Q: What does ML-r²SCAN+rVV10 on a learned potential's paths give for La diffusion via vacancies in La8PdGa2 (C2/m, no. 12) (path: the easiest)?
A: The activation energy for migration is 0.40 eV.

Task: estimate the ML-HSE06 on a learned potential's paths result for Si diffusion via vacancies in AlSi2 (P6222, no. 180) (path: the easiest).
Answer: activation energy for migration 0.37 eV

Q: What does ML-r²SCAN+rVV10 on a learned potential's paths give for migration of the Cu interstitial in BaCuPrTe2Se (Cmcm, no. 63) (ion charge: 1, path: the easiest)?
A: The activation energy for migration is 0.52 eV.

Q: What does ML-HSE06 on a learned potential's paths give for migration of the Ag interstitial in Ag2MgGeTe4 (I-42m, no. 121) (ion charge: 1, path: the easiest)?
A: The activation energy for migration is 0.25 eV.

Task: estimate the ML-HSE06 on a learned potential's paths result for In diffusion via vacancies in AlIn2Ga3As6 (P3m1, no. 156) (ion charge: 3, path: the easiest).
Answer: activation energy for migration 1.63 eV

Q: What does ML-r²SCAN on a learned potential's paths give for Ga migration by the vacancy mechanism in Ga2(NO4)F (P-1) (charge: 2, path: the easiest)?
A: The activation energy for migration is 1.20 eV.

Q: What does ML-r²SCAN on a learned potential's paths give for migration of the La interstitial in LaY8 (Fmm2, no. 42) (path: the easiest)?
A: The activation energy for migration is 0.38 eV.

Task: estimate the ML-r²SCAN on a learned potential's paths result for Ge migration by the interstitial mechanism in La3ZrTaGe6Pd12 (P1) (path: the easiest).
Answer: activation energy for migration 0.60 eV

Q: What does ML-r²SCAN+rVV10 on a learned potential's paths give for In migration by the vacancy mechanism in InSb (F-43m) (charge: 3, path: the easiest)?
A: The activation energy for migration is 1.34 eV.

Task: estimate the ML-r²SCAN+rVV10 on a learned potential's paths result for Se diffusion via vacancies in BaBi2Se4 (R-3m, no. 166) (ion charge: -2, path: the easiest).
Answer: activation energy for migration 1.06 eV

Q: What does ML-r²SCAN+rVV10 on a learned potential's paths give for Te migration by the vacancy mechanism in Cd2TeS (I-42d) (charge: 2, path: the easiest)?
A: The activation energy for migration is 1.21 eV.

Task: estimate the ML-HSE06 on a learned potential's paths result for migration of the As interstitial in Mg6Bi3As (Ia-3, no. 206) (path: the easiest).
Answer: activation energy for migration 0.78 eV